AlPO₄(101̄2)/CoAl(110) interface by ML-r²SCAN+rVV10 with HSE06 band edges -> n-type Schottky barrier height 2.9 eV
Al₂SiO₅(101)/Cd(0001) interface by ML-r²SCAN+rVV10 with HSE06 band edges -> n-type Schottky barrier height 2.4 eV
Ag(111) on Ca-ended CaSnO3(010) (orthorhombic perovskite structure) by ML-r²SCAN+rVV10 with HSE06 band edges -> n-type Schottky barrier height 1.1 eV
Bi(0001) on SrO(110) (rock salt structure) by ML-r²SCAN+rVV10 with HSE06 band edges -> n-type Schottky barrier height 1.7 eV
ZrO2-terminated BaZrO₃(001)/CuZn(110) interface by ML-r²SCAN+rVV10 with HSE06 band edges -> n-type Schottky barrier height 1.8 eV
LiYF₄(112)/Li(110) interface by ML-r²SCAN+rVV10 with HSE06 band edges -> n-type Schottky barrier height 2.2 eV
CeO₂(111)/Bi(0001) interface by ML-r²SCAN+rVV10 with HSE06 band edges -> n-type Schottky barrier height 0.9 eV
MgO(001)/Pt(001) interface by ML-r²SCAN+rVV10 with HSE06 band edges -> n-type Schottky barrier height 4.2 eV